Estimated by a model fitted to DFT

| crystal | space group | case | method | remark | result |
|---|---|---|---|---|---|
| rutile germanium dioxide | - | Sb-Co pair (Sb(Ge)–Co(i)) | estimated HSE06 | shallow levels aren't counted | trap level Et − Ev (4+/3+) 0.08 eV |
| alpha-germanium | - | Ga-Se pair (Ga(Ge)–Se(Ge)) | ML-HSE06 | - | complex binding energy (energy released on pairing) for neutral pair from neutral constituents 1.69 eV |
| monoclinic hafnium oxide | - | As-Nb pair (As(Hf)–Nb(Hf)) | ML-estimated HSE06 | shallow levels aren't counted | trap level Et − Ev (−/2−) 4.63 eV |
| MgO | Fm-3m | Ca on Mg's site next to a vacancy of Mg | ML-predicted HSE06 | shallow levels aren't counted | trap level Et − Ev (2+/+) 0 eV |
| zinc-blende gallium arsenide | - | diffusion of interstitial C, q = +2 | surrogate HSE06 | - | migration barrier 1.06 eV |
| monoclinic gallium oxide | - | W-vacancy pair (W(Ga)–v(Ga)) | ML-predicted HSE06 | shallow levels aren't counted | trap depth Ec − Et (2+/+) 2.98 eV |
| alpha-alumina | - | Be-Li pair (Be(Al)–Li(Al)) | ML-predicted HSE06 | - | complex binding energy (energy released on pairing) for neutral pair from neutral constituents 0.93 eV |
| monoclinic ordered Hf0.5Zr0.5O2 | Pc, no. 7 | Al-Zn pair (Al(Hf)–Zn(Zr)), an ordered alloy | estimated HSE06 | - | complex binding energy (energy released on pairing) for Fermi level at the host's own trapped hole's level 0.93 eV |
| monoclinic ZrO2 | P21/c | Al on Zr's site next to Ba on Zr's site | ML-HSE06 | - | complex binding energy (energy released on pairing) for Al(Zr)[−] + Ba(Zr)[0] ⇌ (Al(Zr)-Ba(Zr))[−] 1.89 eV |
| 4H-silicon carbide | - | B-Li pair (B(Si)–Li(Si)) | ML-estimated HSE06 | shallow levels aren't counted | trap depth Ec − Et (−/2−) 1.88 eV |
| α-quartz SiO2 | P3221 | Cd on Si's site next to interstitial Li | ML-predicted HSE06 | - | complex binding energy (energy released on pairing) for Cd(Si)[0] + Li(i)[+] ⇌ (Cd(Si)-Li(i))[+] 0.75 eV |
| monoclinic IGZO | P2/m, no. 10 | Lu-O pair (Lu(Ga)–O(i)), an ordered alloy | ML-predicted HSE06 | - | complex binding energy (energy released on pairing) for Lu(Ga)[0] + O(i)[2−] ⇌ (Lu(Ga)-O(i))[2−] 0.72 eV |